Estimated by a model fitted to DFT

According to ML-predicted HSE06, Be on Si's site next to interstitial N in silicon has an energy released by the reaction Be_Si(-2) + N_i(+1) → Be_Si–N_i(-1) of 1.74 eV.
According to surrogate HSE06, one K atom in an interstitial position with the Re_Ga substitutional defect as its nearest neighbour in β-Ga2O3 (space group C2/m) (remark: shallow levels aren't counted) has a transition level for +4/+3 relative to the VBM of 1.17 eV.